orthorhombic Bi4NO3Cl3 [Cmc21], (010) slab, from the bulk band edges by ML-r2SCAN meta-GGA → IP 6.84 eV
HfO2 [P21/c], Nb on Hf's site by ML-HSE06 hybrid DFT (remark: further charges may be stable) → acceptor ionization energy (0/-) 4.37 eV
Cd(0001)/Zr-terminated ZrB2(0001) by ML-r2SCAN+rVV10 (remark: this method failed a lab check) → work of separation 2.82 J/m^2
hexagonal Hf [P63/mmc], Cu as a dilute alloying solute by ML-r2SCAN meta-GGA → dissolution energy from the elemental solute 0.66 eV
VRh on diamond(001) by ML-r2SCAN meta-GGA → interfacial energy 3.58 J/m^2
ThIn3Os3I5NCl8 [I41md] by ML-r2SCAN+rVV10 → predicted VBM–CBM gap 0.80 eV
body-centered cubic Nb, Au as a dilute alloying solute by ML-r2SCAN meta-GGA → dissolution energy from the elemental solute -0.66 eV
orthorhombic Sc6Co2Ru [Immm] by ML-r2SCAN meta-GGA → formation enthalpy -0.25 eV atom⁻¹
HgCdO2(100) on top of SrO(100) by ML-r2SCAN+rVV10 (remark: this method failed a lab check) → work of separation 0.63 J/m^2
rhombohedral MgGa2Se2S2 [R-3m], Mg-site Eu (Eu_Mg) by ML-HSE06 hybrid DFT (remark: further charges may be stable) → donor level (+/0) above E_v 1.51 eV
triclinic KRb2Na3P2 [P-1] by ML-r2SCAN+rVV10 → B_0 17.7 GPa
amorphous Al78Hf22 oxynitride with 40% N by ML-r2SCAN meta-GGA (remark: a learned potential made the glass) → low-frequency dielectric constant 12.3
Cu3SiGe3Au9S16 [I4/mmm], O on S's site, in the growth that favours it most by ML-r2SCAN with HSE06 band edges (remark: further charges may be stable) → defect formation energy at mid-gap 1.00 eV
monoclinic Ag2FeNpO6 [C2/m] by ML-r2SCAN+U and HSE06 → static dielectric constant κ 23.0
LiZnGaSe3 [Cm] by ML-DD-RSH-CAM with spin-orbit coupling → predicted VBM–CBM gap 2.97 eV
tetragonal Ba2ZnF6 [I4/mmm], F-site S (S_F), in the growth that favours it most by ML-r2SCAN with HSE06 band edges (remark: further charges may be stable) → defect formation energy at mid-gap 1.71 eV
monolayer WSSe (Se side down) on Ru(11-20) by ML-r2SCAN+rVV10 with HSE06 band edges (remark: this method failed a lab check) → n-SBH 1.04 eV
cubic ZnCr4Te8 [F-43m] by ML-HSE06 hybrid DFT → predicted VBM–CBM gap 0.00 eV
orthorhombic AlNi3Hg3Sb4Au2 [Pmm2] by ML-DFT (PBEsol) → intrinsic resistivity at 300 K 26.2 μΩ-cm
InPSe3F6 [C2/m] by ML-r2SCAN+rVV10 (remark: without LO-TO splitting) → highest-frequency Γ mode without LO–TO splitting 844 cm-1
Si3Hg6TeSe9S2 [P-1] by ML-r2SCAN meta-GGA → B_0 24.4 GPa
tetragonal Lu3AcSe2 [I4/mmm] by ML-r2SCAN meta-GGA → intrinsic resistivity at 300 K 52 μΩ-cm
tetragonal Fe4Ga3Si [P4/mmm], (104) slab by ML-r2SCAN meta-GGA → surface formation energy 1.27 J/m^2
Ni host with Re solute at T = 500 K by ML-r2SCAN meta-GGA → free energy of grain boundary segregation -0.15 eV
single-layer antimonene/Ru(11-20) interface by ML-r2SCAN+rVV10 → rigid work of separation 4.67 J/m^2
monoclinic Ca2Si2SbP3 [C2] by ML-r2SCAN meta-GGA → average lattice thermal conductivity κ_L at room temperature without isotope scattering (Boltzmann transport equation, r2SCAN) 1.90 W m-1 K-1
hexagonal La4NiSi5O18 [P63/mmc] by ML-HSE06 hybrid DFT → clamped-ion dielectric permittivity ε(∞) 3.37
single-layer WSe2/Ti(10-10) interface by ML-r2SCAN+rVV10 with HSE06 band edges (remark: this method failed a lab check) → n-SBH 0.81 eV
amorphous BaSnGe (atomic ratio Ba:Sn:Ge = 74:13:13) by ML-r2SCAN+rVV10 (remark: a learned potential made the glass) → ΔE_f -0.40 eV atom⁻¹
tetragonal Y3In2N4 [I41/a] by ML-r2SCAN meta-GGA → intrinsic resistivity at 300 K 51 μΩ-cm
amorphous LaAsTe (atomic ratio La:As:Te = 15:9:76) by ML-r2SCAN+rVV10 (remark: a learned potential made the glass) → density (d) 5.68 g/cm3
Mo3Si–a-ZrO2 interface by ML-r2SCAN meta-GGA (remark: a learned potential made the glass) → unrelaxed work of adhesion 2.32 J/m^2